(101) Ba$_{3}$MgNp$_{2}$O$_{9}$ surface in C2, from the bulk band edges / ML-r2SCAN+U / VBM depth below vacuum: 4.0 eV
amorphous Al68Mg13Si11Zr8 oxide / ML-r2SCAN with HSE06's shift (remark: a learned potential made the glass; this method failed a lab check) / predicted optical band gap (Tauc): 5.7 eV
ordered Mg$_{2}$Ta$_{0.5}$Nb$_{0.5}$N$_{3}$ in C2 / ML-r²SCAN / isotopically pure average lattice thermal conductivity at 300 K (r2SCAN, BTE): 10 W m-1 K-1
TiSnF$_{8}$ in Pnma / ML-HSE06 / predicted energy band gap: 6.1 eV
TaCu$_{3}$Po$_{4}$ in P$\bar{4}$3m / ML-r²SCAN / G: 20 GPa
amorphous Ni37Fe41B22 / ML-r²SCAN (remark: a learned potential made the glass; the modulus is about 15% above a fully relaxed glass's) / Young's modulus (Y): 158 GPa
Y2InN in P63/mmc / ML-r²SCAN / electrical resistivity at 300 K: 36 micro-ohm cm
Cs2KAlP2 in Ibam / ML-r2SCAN+rVV10 / G: 11 GPa